At the ML-r2SCAN+rVV10 with HSE06 band edges level, rhombohedral ZnGeO3 (0001) with a B2 ErMg (100) overlayer (remark: this method failed a lab check; 4f levels left out) shows a φBn of -0.05 eV.

At the ML-r2SCAN+rVV10 with HSE06 band edges level, orthorhombic Sc2S3 (001) with a hexagonal Zr (0001) overlayer (remark: this method failed a lab check) shows a φBn of 0.11 eV.